{"formula": "Fe5Co9Ni6P7", "sg": "P4/nmm, no. 129", "xc": "ML-DFT (r2SCAN)", "free-carrier plasma frequency [eV]": 2.3}
{"formula": "amorphous Al0.36Si0.3Y0.22Hf0.12O1.71", "xc": "ML-r2SCAN+rVV10", "remark": "a learned potential made the glass", "tensile modulus [GPa]": 110}
{"formula": "Th2CBi2", "sg": "R-3m, no. 166", "xc": "ML-r2SCAN+rVV10", "G-modulus [GPa]": 19}
{"formula": "WB2S4", "sg": "P63/mmc", "xc": "ML-r2SCAN+rVV10", "bulk modulus K [GPa]": 59}
{"formula": "Ca2ZnSbN", "sg": "P4/mmm", "xc": "ML-DFT (r2SCAN)", "G-modulus [GPa]": 50}
{"formula": "Mn3P", "sg": "Pnma", "case": "neutral Mn vacancy, Mn-rich", "xc": "ML-DFT (r2SCAN)", "E_f [eV]": 0.9}
{"formula": "Mo2SeO3", "sg": "P3m1, no. 156", "case": "selenium antisite on the molybdenum site", "xc": "ML-DD-RSH-CAM", "remark": "further charges may be stable", "(0/−) defect level above the top of the valence band [eV]": 1.0}
{"formula": "TiAl(101) on CaWO4(112) (scheelite structure)", "xc": "ML-r2SCAN+rVV10 with HSE06 band edges", "n-SBH [eV]": 1.0}
{"formula": "SrYbAt2H2", "sg": "Cccm, no. 66", "case": "at 300 kelvin", "xc": "ML-r2SCAN+rVV10", "kL (no isotope scattering) [W m⁻¹ K⁻¹]": 1.7}
{"formula": "LaYSc2O6", "sg": "Pnma, no. 62", "xc": "ML-r2SCAN, quasi-harmonic to first order", "r²SCAN orientation-averaged coefficient of linear thermal expansion at 300 K [ppm/K]": 8}
{"formula": "Si0.46875Ge0.46875Sn0.0625/Si0.78125Ge0.21875 on Si(001)", "xc": "ML-HSE06+SOC", "remark": "this method failed a lab check", "valence band offset (first layer relative to the second layer) [eV]": 0.5}
{"formula": "Hf6B4As", "sg": "Cmcm", "case": "As and Hf on each other's sites, charge: 0", "xc": "ML-DFT (r2SCAN)", "antisite pair formation energy (nearby sites) [eV]": 5.6}
{"formula": "HfZn11Al", "sg": "C2/m", "case": "(010) surface", "xc": "ML-DFT (r2SCAN)", "surface energy [J/m^2]": 1.2}
{"formula": "Si2As2O7", "sg": "P-3, no. 147", "case": "(10-10) facet", "xc": "an ML model of the study of adsorption in HSE06+D4 (starting from r2SCAN's structures)", "adsorption energy E_ads of H2O calculated using HSE06 with the D4 dispersion correction [eV]": -1.0}
{"formula": "SrZn4S5", "sg": "I-4", "xc": "ML-DD-r2SCANH with spin-orbit coupling", "estimated E_gap [eV]": 3.7}
{"formula": "Y5Te3Se2F5", "sg": "C2/c, no. 15", "case": "yttrium self-interstitial, under the most favorable growth conditions for the defect", "xc": "ML-r2SCAN with HSE06 band edges", "remark": "further charges may be stable", "defect formation enthalpy with the Fermi energy at midgap [eV]": 3.0}
{"formula": "W3CoB7", "sg": "Cmcm, no. 63", "xc": "ML-DFT (r2SCAN)", "formation enthalpy [eV atom⁻¹]": -0.3}
{"formula": "amorphous Ta79Al11Y10 oxide", "xc": "ML-r2SCAN with HSE06's shift", "remark": "a learned potential made the glass; this method failed a lab check", "estimated Tauc gap [eV]": 4.8}
{"formula": "Tl2SiS3", "sg": "P-1, no. 2", "case": "thallium-site magnesium, under the most favorable growth conditions for the defect", "xc": "ML-r2SCAN+rVV10 with HSE06 band edges", "remark": "further charges may be stable", "defect formation enthalpy with the Fermi energy at midgap [eV]": 0.9}
{"formula": "amorphous As18Ga34Se48", "xc": "ML-DFT (r2SCAN)", "remark": "a learned potential made the glass", "static dielectric constant": 12}
{"formula": "Li2PdGe", "sg": "F-43m, no. 216", "xc": "ML-r2SCAN+rVV10", "bulk modulus K [GPa]": 85}
{"formula": "amorphous SiAlLaOxNy (Si:Al:La = 65:25:10, O:N = 78:22)", "xc": "ML-DFT (r2SCAN)", "remark": "a learned potential made the glass", "energy of formation [eV atom⁻¹]": -2.6}
{"formula": "C16H15NO", "sg": "P1, no. 1", "xc": "ML-r2SCAN+rVV10", "bulk modulus K [GPa]": 12}
{"formula": "Cd4B6O13", "sg": "I-43m, no. 217", "xc": "ML-DFT (r2SCAN)", "static dielectric constant κ": 8}